Estimates, from a fitted model

# ML-estimated bandgap [eV]; ML-estimated static dielectric constant; ML-estimated volume per atom [Å³]; ML-estimated bulk modulus [GPa]
Sr8.007Ge2.043Bi7.949Se9.6S14.4 0.97 41.0 26.7 43.1
SiBi 0.74 16.3 27.8 37.9
Zn0.29Cd0.71S 2.67 8.6 23.5 64
Hf0.23Ti0.77Se2 0.10 66 22.3 40.2
AsNbO4 3.10 30.7 13.21 57
NdSm4S3Cl9 3.68 12.8 24.2 52
As0.5P1.5Te3 0.97 55 28.9 24.4
Sr3Ga0.5In0.5N3 1.40 13.8 19.42 74